Values estimated by a neural network for real and hypothetical materials.

When Zn2As6O11 in P1, No. 1 is calculated with ML-DFT-HSE06, the predicted band gap is 4.48 eV. When ordered NaLuTe0.5Se1.5 in Imm2, No. 44 is calculated with ML-DFT-HSE06, the predicted band gap is 2.09 eV. When SrHf2F11 in R32, No. 155 is calculated with ML-DFT-HSE06, the predicted band gap is 0.04 eV. When La3Au3BiZn3 in R3m, No. 160 is calculated with ML-DFT-HSE06, the predicted band gap is 0.00 eV. When AuGaTe2 in Pna2_1, No. 33 is calculated with ML-DFT-HSE06, the predicted band gap is 0.76 eV. When C11H14O2Se in P2_1, No. 4 is calculated with ML-DFT-HSE06, the predicted band gap is 4.51 eV. When K2Ni3SnP4 in Cm is calculated with ML-DFT-HSE06, the predicted band gap is 0.00 eV. When Nd2MgNiO6 in R-3, No. 148 is calculated with ML-DFT-HSE06 (remark: 4f levels left out), the predicted band gap is 2.96 eV. When RbSiAsTe in P6_3mc, No. 186 is calculated with ML-DFT-HSE06, the predicted band gap is 1.53 eV. When Rb3K(SO4)Te in Pmc21 is calculated with ML-DFT-HSE06, the predicted band gap is 3.41 eV. We ran ML-DD-r2SCANH with spin-orbit coupling on BiAlSe3 in Ama2, No. 40 and found that its predicted band gap is 2.10 eV. We ran ML-DFT-HSE06 on NaTlPu2Br8 in P2/m, No. 10 and found that its predicted band gap is 3.12 eV. When Ba2Na2ZrW3Se6O8 in P-1 is calculated with ML-DFT-HSE06, the predicted band gap is 2.22 eV. When Rb2MoOBr5 in I4/mcm is calculated with ML-DFT-HSE06, the predicted band gap is 2.09 eV. We ran ML-DFT-HSE06 on W18MoSe35 in P3m1, No. 156 and found that its predicted band gap is 1.32 eV. We ran ML-DFT-HSE06 on NaSb3F10 in P63 and found that its predicted band gap is 6.28 eV. When Sr2AlRuS5 in Cmc2_1, No. 36 is calculated with ML-DFT-HSE06, the predicted band gap is 1.22 eV. When Ba4Li2AlTlS8 in P21/m is calculated with ML-DFT-HSE06, the predicted band gap is 2.12 eV. We ran ML-DFT-HSE06 on MnO(BrO4) in Pnma, No. 62 and found that its predicted band gap is 1.69 eV. We ran an ML model of an optimally tuned hybrid with spin-orbit coupling on Mg3CdTe4 in P-43m and found that its predicted band gap is 3.20 eV. When Sc2AlB6 in P6/mmm is calculated with ML-DFT-HSE06, the predicted band gap is 0.00 eV. When BaLa2PdO5 in P-42m, No. 111 is calculated with ML-DFT-HSE06, the predicted band gap is 4.06 eV. We ran ML-G0W0 with spin-orbit coupling on MgHgTeP6Se10 in P2_1/c, No. 14 and found that its predicted band gap is 2.10 eV. We ran ML-DFT-HSE06 on boron oxide in R-3c, No. 167 and found that its predicted band gap is 7.73 eV.